ML-r2SCAN+rVV10 with HSE06 band edges predicts that the PbTe(100) [Fm-3m]/SnF3(100) [Fm-3m] interface has a CBO (film − the substrate) of -0.60 eV. ML-r2SCAN+rVV10 with HSE06 band edges predicts that the BP(110) [F-43m]/CdCN2(11-20) [R-3m] interface has a CBO (film − the substrate) of -0.32 eV. ML-r2SCAN+rVV10 with HSE06 band edges predicts that the SiSe2(110) [Ibam]/CuGaSe2(101) [I-42d] interface has a CBO (film − the substrate) of 0.10 eV. ML-r2SCAN+rVV10 with HSE06 band edges gives Fm-3m Cs2ZrCl6(100) on Pm-3m SrZrO3(100) a CBO (film − the substrate) of -1.26 eV. ML-r2SCAN+rVV10 with HSE06 band edges gives P3221 SiO2(01-11) on P21/m ZrSe3(001) a CBO (film − the substrate) of 3.72 eV. ML-r2SCAN+rVV10 with HSE06 band edges gives the LiF(100) [Fm-3m]/Cs2O(0001) [R-3m] interface a CBO (film − the substrate) of 2.14 eV. ML-r2SCAN+rVV10 with HSE06 band edges predicts that I-4 ZnAl2Se4(001) on Fd-3m ZnAl2O4(100) has a CBO (film − the substrate) of -0.34 eV. ML-r2SCAN+rVV10 with HSE06 band edges gives the CdSe(100) [F-43m]/Nb2O5(001) [C2/c] interface a CBO (film − the substrate) of 0.15 eV. ML-r2SCAN+rVV10 with HSE06 band edges gives the ZnSe(111)A [F-43m]/Ag2O(100) [Pn-3m] interface a CBO (film − the substrate) of 1.27 eV. ML-r2SCAN+rVV10 with HSE06 band edges predicts that the ScTaO4(010) [P2/c]/ZnTe(110) [F-43m] interface has a CBO (film − the substrate) of 0.54 eV. ML-r2SCAN+rVV10 with HSE06 band edges predicts that Fm-3m CaF2(110) on Pnma SrGd2O4(001) (remark: 4f levels left out) has a CBO (film − the substrate) of 0.99 eV. ML-r2SCAN+rVV10 with HSE06 band edges gives the Cu2GeS3(010) [Cc]/SnO2(110) [P4_2/mnm] interface a CBO (film − the substrate) of 1.20 eV. ML-r2SCAN+rVV10 with HSE06 band edges gives the CsPbCl3(100) [Pm-3m]/Ta2O5(110) [C2/c] interface a CBO (film − the substrate) of -0.64 eV. ML-r2SCAN+rVV10 with HSE06 band edges gives the Sr2Si(100) [Pnma]/MgTe2(100) [Pa-3] interface a CBO (film − the substrate) of -0.01 eV. ML-r2SCAN+rVV10 with HSE06 band edges predicts that the BaF2(110) [Fm-3m]/Te2SO7(010) [Pmn2_1] interface has a CBO (film − the substrate) of 4.84 eV. ML-r2SCAN+rVV10 with HSE06 band edges gives the Ba5Ta4O15(0001) [P-3m1]/ZrS3(001) [P2_1/m] interface a CBO (film − the substrate) of 2.98 eV.